# Properties predicted by machine learning for materials that may not exist (not simulated directly)

compound; functional; remark; mean coordination
amorphous Co78Zr12Fe10; ML-r²SCAN; a learned potential made the glass; 12.6
a-Fe61B31C8; ML-r²SCAN; a learned potential made the glass; 11.3
melt-quenched amorphous Si47Te21S32; ML-r²SCAN+rVV10; a learned potential made the glass; 2.9
a-Mo81Zn19; ML-r²SCAN; a learned potential made the glass; 12.7
amorphous Ge22Si27As8Te43; ML-r²SCAN+rVV10; a learned potential made the glass; 3.0
a-Co50W19P19Hf12; ML-r²SCAN; a learned potential made the glass; 11.8
amorphous As26Sb19Te55; ML-r²SCAN+rVV10; a learned potential made the glass; 2.6
melt-quenched amorphous Nb89H11 (density 2.124 g/cm³); ML-r²SCAN+rVV10; "a learned potential made the glass; the potential biases the coordination"; 9.4
melt-quenched amorphous As26S71Te3; ML-r²SCAN+rVV10; a learned potential made the glass; 2.2
a-Ti53B28Ta19; ML-r²SCAN; a learned potential made the glass; 11.7
melt-quenched amorphous As38Sb40Se22; ML-r²SCAN+rVV10; a learned potential made the glass; 2.9
melt-quenched amorphous B79P21; ML-r²SCAN; a learned potential made the glass; 7.1
amorphous Fe22Co28B24Nb26; ML-r²SCAN; a learned potential made the glass; 11.9
amorphous B60H20Si20 at 1.552 g/cm³; ML-r²SCAN+rVV10; "a learned potential made the glass; the potential biases the coordination"; 5.4
amorphous Ge16Si15Te57Se12; ML-r²SCAN+rVV10; a learned potential made the glass; 2.6
melt-quenched amorphous As57S43; ML-r²SCAN+rVV10; a learned potential made the glass; 2.5
melt-quenched amorphous Ga13Ge87; ML-r²SCAN+rVV10; a learned potential made the glass; 4.6
melt-quenched amorphous Ge37Se53Te10; ML-r²SCAN+rVV10; a learned potential made the glass; 2.7
amorphous Nb40Fe22W23Ga15; ML-r²SCAN; a learned potential made the glass; 12.6
melt-quenched amorphous P27Te35Sb38; ML-r²SCAN+rVV10; a learned potential made the glass; 2.8
melt-quenched amorphous B48H33N19 (density 1.966 g/cm³); ML-r²SCAN+rVV10; "a learned potential made the glass; the potential biases the coordination"; 4.6
amorphous Sb21Te79; ML-r²SCAN+rVV10; a learned potential made the glass; 2.5
a-Fe76B8Ni11Hf5; ML-r²SCAN; a learned potential made the glass; 12.4
amorphous Ge43Se22Te35; ML-r²SCAN+rVV10; a learned potential made the glass; 2.8